Estimated by a model fitted to DFT

1. monoclinic hafnia (space group No. 14), Li_{Hf}–V_{Hf} complex: ML-HSE06 (remark: shallow levels aren't counted) trap level E_t − E_v (7-/5-) 2.89 eV